Surrogate-model predictions for real and hypothetical materials (not calculations):

ML-r²SCANh run on SrSN2 [C2/m] finished: electronic permittivity = 3.21
ML-r²SCAN+rVV10 run on C16H24In3N22S10 [P-1] finished: electron effective mass = 16.2 electron masses